These calculated values have been blurred a little, so none is exact

wurtzite AlN in P63mc, Ca on Al's site next to S on N's site
functional: approximate HSE06
binding energy (positive if they attract) (Fermi level at the conduction band's bottom): 0.43 eV

m-HfO2, Li_i-Mg_Hf
functional: approximate HSE06
remark: some electrons of Li_i(-1) may be the host's own
binding energy (positive if they attract) (Fermi level at the conduction band's bottom): 0.79 eV